R-3m PtCoO2(11-20) on Pm-3m ZrRu(100), fit 3 by ML-r²SCAN+rVV10 (remark: this method failed a lab check) → separation work 4.21 J m⁻²
Fm-3m BaTe(100) on Fm-3m NaCl(100) by ML-r²SCAN+rVV10 (remark: this method failed a lab check) → separation work 0.35 J m⁻²
film of V₃B₂(110) on BiNbO₄(100) by ML-r²SCAN+rVV10 (remark: this method failed a lab check) → separation work 3.32 J m⁻²
film of AlN(101̄0) on K₂S(111) by ML-r²SCAN+rVV10 (remark: this method failed a lab check) → separation work 0.70 J m⁻²
film of Au(110) on Na₃AgO₂(110) by ML-r²SCAN+rVV10 (remark: this method failed a lab check) → separation work 1.26 J m⁻²
film of Pb(111) on ZnSe(111)A, coincidence cell 3 by ML-r²SCAN+rVV10 (remark: this method failed a lab check) → separation work 0.55 J m⁻²
Fm-3m Rh(111) on P3121 AlPO4(10-10) by ML-r²SCAN+rVV10 (remark: this method failed a lab check) → separation work 0.71 J m⁻²
film of Ti₂O₃(011̄2) on Ru(0001) by ML-r²SCAN+rVV10 (remark: this method failed a lab check) → separation work 2.75 J m⁻²